Predictions of a model fitted to DFT for possibly hypothetical materials (not calculations):

Q: What does ML-DFT-r2SCAN give for amorphous Ni84N10Mo6 (remark: a learned potential made the glass; the modulus is about 15% above a fully relaxed glass's)?
A: The Young's modulus (Y) is 126 GPa.

Q: What does ML-r2SCAN+rVV10 give for amorphous Si11B36C53 (at.%, density 2.527 g/cm³) (remark: a learned potential made the glass)?
A: The Young's modulus (Y) is 292 GPa.

Q: What does ML-DFT-r2SCAN give for Fe46Co27Ni11B16 glass (remark: a learned potential made the glass; the modulus is about 15% above a fully relaxed glass's)?
A: The Young's modulus (Y) is 163 GPa.

Task: estimate the ML-r2SCAN+rVV10 result for amorphous Si68N32 (at.%, density 2.592 g/cm³) (remark: a learned potential made the glass).
Answer: Young's modulus (Y) 162 GPa

Task: estimate the ML-r2SCAN+rVV10 result for amorphous Nb0.78P0.22O0.3N1.466 (remark: a learned potential made the glass).
Answer: Young's modulus (Y) 138 GPa

Q: What does ML-r2SCAN+rVV10 give for amorphous (ZrO2)0.577(Al2O3)0.205(Y2O3)0.077(HfO2)0.141 (remark: a learned potential made the glass)?
A: The Young's modulus (Y) is 141 GPa.

Q: What does ML-r2SCAN+rVV10 give for amorphous (WO3)0.8(SiO2)0.2 (remark: a learned potential made the glass)?
A: The Young's modulus (Y) is 39.7 GPa.

Task: estimate the ML-r2SCAN+rVV10 result for amorphous (In2O3)0.713(Al2O3)0.139(WO3)0.148 (remark: a learned potential made the glass).
Answer: Young's modulus (Y) 105 GPa

Q: What does ML-r2SCAN+rVV10 give for amorphous Si0.81Y0.19O1.409N0.331 (remark: a learned potential made the glass)?
A: The Young's modulus (Y) is 98 GPa.

Task: estimate the ML-r2SCAN+rVV10 result for amorphous Ge35Te18Se47 (remark: a learned potential made the glass).
Answer: Young's modulus (Y) 19.2 GPa

Task: estimate the ML-r2SCAN+rVV10 result for amorphous (Al2O3)0.439(SiO2)0.374(B2O3)0.187 (remark: a learned potential made the glass).
Answer: Young's modulus (Y) 92 GPa

Q: What does ML-r2SCAN+rVV10 give for amorphous (SiO2)0.592(HfO2)0.388(La2O3)0.02 (remark: a learned potential made the glass)?
A: The Young's modulus (Y) is 81 GPa.

Task: estimate the ML-r2SCAN+rVV10 result for amorphous (ZrO2)0.907(Al2O3)0.093 (remark: a learned potential made the glass).
Answer: Young's modulus (Y) 142 GPa

Q: What does ML-r2SCAN+rVV10 give for amorphous Sn89Pd5Si6 oxide (remark: a learned potential made the glass)?
A: The Young's modulus (Y) is 121 GPa.

Q: What does ML-r2SCAN+rVV10 give for amorphous (SiO2)0.722(PbO)0.167(B2O3)0.061(K2O)0.05 (remark: a learned potential made the glass)?
A: The Young's modulus (Y) is 42.1 GPa.

Q: What does ML-r2SCAN+rVV10 give for amorphous Ti39C7N54 (density 3.097 g/cm³) (remark: a learned potential made the glass)?
A: The Young's modulus (Y) is 320 GPa.

Task: estimate the ML-r2SCAN+rVV10 result for amorphous Y46Ga10Sb13Se31 (remark: a learned potential made the glass).
Answer: Young's modulus (Y) 60 GPa

Task: estimate the ML-r2SCAN+rVV10 result for amorphous Ni68Y19B13 oxynitride with 50% N (remark: a learned potential made the glass).
Answer: Young's modulus (Y) 101 GPa

Task: estimate the ML-DFT-r2SCAN result for Ni66Cu20Sb14 glass (remark: a learned potential made the glass; the modulus is about 15% above a fully relaxed glass's).
Answer: Young's modulus (Y) 93 GPa

Task: estimate the ML-r2SCAN+rVV10 result for amorphous (In2O3)0.399(SnO2)0.434(ZnO)0.168 (remark: a learned potential made the glass).
Answer: Young's modulus (Y) 113 GPa

Task: estimate the ML-r2SCAN+rVV10 result for amorphous (GeO2)0.57(SnO2)0.43 (remark: a learned potential made the glass).
Answer: Young's modulus (Y) 78 GPa

Q: What does ML-r2SCAN+rVV10 give for amorphous (Al2O3)0.473(Nb2O5)0.312(HfO2)0.179(SiO2)0.036 (remark: a learned potential made the glass)?
A: The Young's modulus (Y) is 120 GPa.

Task: estimate the ML-r2SCAN+rVV10 result for amorphous La35Sr26Si26Al13 oxide (remark: a learned potential made the glass).
Answer: Young's modulus (Y) 72 GPa

Q: What does ML-DFT-r2SCAN give for amorphous Nb16B20S64 (remark: a learned potential made the glass; the modulus is about 15% above a fully relaxed glass's)?
A: The Young's modulus (Y) is 29.9 GPa.